CaY₂ZnPd₂In₃ (space group Amm2) by ML-r²SCAN -> second-order elastic constant C44 37 GPa
Tl₂SiF₆ (space group Fm3̄m) by ML-r2SCAN and r2SCAN+rVV10 -> index of refraction (n) 1.60